Surrogate-model predictions

| formula | method | remark | work of separation [J/m²] |
|---|---|---|---|
| Ama2 Sr2GeSe4(010) on C2221 Y3TaO7(100) | surrogate r2SCAN+rVV10 | - | 1.42 |
| cubic CuBr(110) covered by CrB-type NiB(110) | surrogate r2SCAN+rVV10 | this method failed a lab check: work of separation | 1.47 |
| trigonal GeO₂(101̄0) covered by rutile CoF₂(110) | surrogate r2SCAN+rVV10 | - | 1.31 |
| hexagonal Co(101̄0) covered by tetragonal TiAl₃(001) | surrogate r2SCAN+rVV10 | - | 4.23 |
| sillenite Bi₁₂GeO₂₀(100) covered by α-Ta(100) | surrogate r2SCAN+rVV10 | this method failed a lab check: work of separation | 3.68 |
| α-MoB(001) covered by cubic Ir₃Ge₇(100) | surrogate r2SCAN+rVV10 | - | 2.54 |
| hexagonal Ti(0001) covered by bcc Li(100) | surrogate r2SCAN+rVV10 | - | 1.82 |
| cubic SrTe(100) covered by C15 MgCu₂(100) | surrogate r2SCAN+rVV10 | this method failed a lab check: work of separation | 1.15 |
| Au(111)–β-NaFeO2-structured MgSiN₂(100) interface | surrogate r2SCAN+rVV10 | this method failed its lab check | 1.39 |
| orthorhombic CaBr₂(110) covered by hexagonal Co(0001) | surrogate r2SCAN+rVV10 | this method failed a lab check: work of separation | 0.45 |
| Fm-3m YH2(111) on Fm-3m NaI(100) | surrogate r2SCAN+rVV10 | this method failed a lab check: work of separation | 0.27 |
| rhombohedral Ba₂NF(011̄2) covered by wurtz-stannite AgCd₂GaS₄(010) | surrogate r2SCAN+rVV10 | - | 0.65 |
| rhombohedral SrSn₂As₂(0001) covered by orthorhombic Y₄C₅(010) | surrogate r2SCAN+rVV10 | - | 1.24 |
| cubic Ir(100) covered by rock-salt GdSb(100) | surrogate r2SCAN+rVV10 | - | 3.4 |
| orthorhombic InGaN₂(100) [wurtzite (11-20)] covered by rhombohedral HgIn(101̄4) | surrogate r2SCAN+rVV10 | this method failed a lab check: work of separation | 1.5 |
| tetragonal BaS₃(100) covered by AlB2-type ThNi₂(0001) | surrogate r2SCAN+rVV10 | this method failed a lab check: work of separation | 3.95 |
| P63/mmc Mg(10-11) on Pbcn Mo2C(101) | surrogate r2SCAN+rVV10 | - | 2.86 |
| Td-WTe₂(001) covered by monoclinic Ni₃Sn₄(100) | surrogate r2SCAN+rVV10 | - | 0.98 |
| P63/mmc CuS(0001) on R-3m AgScO2(01-12) | surrogate r2SCAN+rVV10 | this method failed a lab check: work of separation | 0.91 |
| tetragonal Mo₃B₂(100) covered by orthorhombic Mo₂C(111) | surrogate r2SCAN+rVV10 | - | 5.13 |
| Im-3m K(110) on I4/mcm W5Si3(101) | surrogate r2SCAN+rVV10 | - | 1.14 |
| β-Mg₂Si(111) covered by cubic LaH₂(111) | surrogate r2SCAN+rVV10 | this method failed a lab check: work of separation | 0.96 |
| cubic RuS₂(100) covered by orthorhombic PtGe₂(110) | surrogate r2SCAN+rVV10 | this method failed a lab check: work of separation | 1.31 |
| tetragonal Na₂HgO₂(001) covered by orthorhombic Ba₂ZnAs₂(010) | surrogate r2SCAN+rVV10 | - | 0.58 |